Estimates, from a fitted model

Columns: ML-estimated volume per atom [Å³]; ML-estimated modulus of rigidity [gigapascals]; ML-estimated enthalpy of formation ΔH_f [eV/atom]; ML-estimated Debye θ [kelvin]; ML-estimated thermal conductivity [W/(m K)]
RbCs2SeBr7 36.0, 6.3, -1.23, 122, 0.372
Hf2N2O 12.50, 96, -2.47, 403, 9.7
Y3SbSe3O4 18.57, 33.3, -2.55, 283, 1.96
orthorhombic KNa2GaO3 (potassium sodium gallium oxide) (Pmmn) 14.90, 24.7, -1.94, 384, 2.16
TiBr0.99Cl0.01O 18.91, 24.1, -2.46, 253, 3.52
Mn3Ge2S2 16.32, 39.9, -0.50, 328, 3.02
Hf0.8Zr0.2SiO4 10.88, 109, -3.55, 626, 9.6
KPr(CO3)2 13.16, 27.2, -2.39, 373, 1.45